# Neural-network predictions

Task: estimate the ML-DFT-r2SCAN result for tetragonal NdNiPO (space group P4/nmm, tetragonal).
Answer: bulk modulus 106 GPa

Q: What does ML-DFT-r2SCAN give for a tetragonal Ca2Al11V2Zn3(111) slab (space group P4/mmm, tetragonal)?
A: The work function is 3.9 eV.

Task: estimate the ML model of a dielectric-dependent hybrid + SOC result for the β-AlxIn1−xGaO3 (x = 0.75)/β-Al0.75In0.5Ga0.75O3 heterojunction, strained to β-Ga2O3 (−201) (remark: this method failed a lab check).
Answer: hole barrier from the first layer into the second -0.3 eV

Task: estimate the ML-DFT-r2SCAN result for amorphous Si95Cu5 oxide (remark: a learned potential made the glass).
Answer: static dielectric constant 3.9

Q: What does ML-HSE06 on a learned potential's paths give for oxygen vacancy (v_O) diffusion in orthorhombic HgLa2O4 (space group Pnma, orthorhombic) (ion charge: -2, path: the easiest)?
A: The migration barrier is 0.6 eV.

Task: estimate the ML-DFT-r2SCAN result for tetragonal Zr2WIr3InSb2 (space group I-4m2, tetragonal).
Answer: estimated band gap 0.7 eV

Q: What does ML-r²SCAN+rVV10 give for monoclinic BaAg2SiS2Se2 (space group C2, monoclinic) (remark: without LO-TO splitting)?
A: The highest zone-center phonon is 506 cm⁻¹.

Task: estimate the ML-r²SCAN+rVV10 result for P42/ncm AuBr(001) on Immm LiC(011) (remark: this method failed a lab check).
Answer: work of separation 0.2 J/m²

Q: What does ML-r²SCAN+rVV10 give for monolayer PbI2 on Pb(111)?
A: The unrelaxed work of separation is 0.3 J/m².

Q: What does ML-DFT-r2SCAN give for a-Al0.39Si0.36Y0.25Ox (remark: a learned potential made the glass)?
A: The formation energy is -3.2 eV/atom.

Task: estimate the ML-r²SCAN+rVV10 with HSE06 band edges result for P213 CoSi(111) on R-3c Ga2O3(0001) (remark: this method failed a lab check).
Answer: electron barrier 1.1 eV

Task: estimate the ML-r²SCAN+rVV10 with HSE06 band edges result for a cubic TiC(100)/cubic ScPdSb(110) Schottky contact (remark: this method failed a lab check).
Answer: electron barrier 0.4 eV

Task: estimate the ML-DFT-r2SCAN result for tetragonal Sc16Al2Fe5CuRh6 (space group I4/mmm, tetragonal).
Answer: estimated band gap 0.0 eV

Task: estimate the ML-r²SCAN+rVV10 with HSE06 band edges result for the C_P defect in orthorhombic CsAuP (space group Cmce, orthorhombic) (remark: further charges may be stable).
Answer: transition level above valence band (+1/0) 0.3 eV

Q: What does ML-r²SCAN+rVV10 give for orthorhombic Ho2MgBeTe2Se3 (space group Pmn21, orthorhombic)?
A: The electron effective mass is 0.6 electron masses.

Q: What does ML-DFT-r2SCAN give for tetragonal PdSbTaO6 (space group P42nm, tetragonal)?
A: The electron effective mass is 3 electron masses.

Q: What does ML-r²SCANh give for hexagonal LaGaO3 (space group P63cm, hexagonal)?
A: The static dielectric constant is 16.

Q: What does ML-DFT-r2SCAN give for a film of crystalline HfNbC2 on a-Al2O3 (remark: a learned potential made the glass)?
A: The unrelaxed work of separation is 1.4 J/m².

Task: estimate the ML-DFT-r2SCAN result for a film of largely disordered IrNi on a-ZrO2, with 4.5 interfacial O atoms per nm² (remark: a learned potential made the glass).
Answer: unrelaxed work of separation 2.2 J/m²

Task: estimate the ML-r²SCAN+rVV10 result for triclinic C11H15N3O7 (space group P-1, triclinic).
Answer: bulk modulus 18 GPa

Task: estimate the ML-r²SCAN with HSE06's shift result for a-Ta0.8Si0.11P0.09Ox (remark: a learned potential made the glass; this method failed a lab check).
Answer: estimated Tauc gap 4.8 eV

Task: estimate the ML model of a learned potential result for a-Al0.46Si0.41Ti0.13Ox.
Answer: density 2.6 g/cm³

Q: What does ML-r²SCAN+rVV10 with HSE06 band edges give for a K(110) coating on CaO(110) (rock salt type)?
A: The electron barrier is 1.5 eV.

Task: estimate the ML-HSE06 + SOC result for the In0.5625Ga0.4375As0.875P0.125/In0.5625Al0.4375As0.875Sb0.125 heterojunction, strained to AlAs0.375Sb0.625 (001) (remark: this method failed a lab check).
Answer: electron barrier from the first layer into the second 0.4 eV

Task: estimate the ML-HSE06 + SOC result for the GaAs1−xSbx (x = 0.5625)/InxAl1−xP (x = 0.9375) heterojunction, strained to AlAs0.875Sb0.125 (001) (remark: this method failed a lab check).
Answer: electron barrier from the first layer into the second -0.2 eV

Q: What does ML-r²SCAN+U and HSE06 give for triclinic Cu6Se2SO9 (space group P-1, triclinic)?
A: The static dielectric constant is 8.

Q: What does ML-r²SCAN+rVV10 give for a-Si0.59La0.41Ox (remark: a learned potential made the glass)?
A: The formation energy is -3.3 eV/atom.

Task: estimate the ML-DFT-r2SCAN result for amorphous Si41Zn24B21Sr14 oxide (remark: a learned potential made the glass).
Answer: static dielectric constant 7.0

Task: estimate the ML-r²SCAN+rVV10 result for a monoclinic Ba(H2PO2)2(100) slab (space group C2/c, monoclinic) (from the bulk band edges).
Answer: ionization energy 6.2 eV

Q: What does ML-DFT-HSE06 give for orthorhombic BaAl2F8 (space group Cmmm, orthorhombic)?
A: The estimated band gap is 9.8 eV.

Q: What does ML-r²SCAN with HSE06 band edges give for Ti5Si3 on β-Ga2O3(100) (remark: this method failed a lab check)?
A: The electron barrier is 0.1 eV.

Q: What does an ML model of a learned potential give for amorphous Mg36Si33Sc31 oxynitride with 40% N?
A: The density is 3.2 g/cm³.